Surrogate-model predictions

[ML-predicted r2SCAN+rVV10] orthorhombic Ni2Si(101) on orthorhombic Nb5B6(010): work of separation (WoS) = 4.7 J m-2
[ML-predicted r2SCAN+rVV10] P6/mmm YB2(11-20) on I4/mmm HfH2(101): work of separation (WoS) = 2.3 J m-2
[ML-predicted r2SCAN+rVV10] tetragonal MnIr(112) on tetragonal Ir3Si(110): work of separation (WoS) = 5 J m-2
[ML-predicted r2SCAN+rVV10] rhombohedral MgPSe3(0001) on trigonal HfS2(0001): work of separation (WoS) = 0.3 J m-2